Machine-learning estimates.

V₁₂Si₃As (Pmmm)
functional: ML-DFT (r2SCAN)
ΔH_f: -0.51 eV per atom

Pd₆Cu₂Sn (C2/m)
functional: ML-DFT (r2SCAN)
ΔH_f: -0.25 eV per atom